Y6TeSe3S2 [No. 1] | ML-HSE06 | estimated band gap: 0.0 eV
Hf2NaN3 [No. 194] | ML-HSE06 | estimated band gap: 2.8 eV
Mg2DyPB4O12 [No. 2] | ML-HSE06 (remark: 4f levels left out) | estimated band gap: 7.6 eV
BaGePBr [No. 160] | ML-HSE06 | estimated band gap: 1.0 eV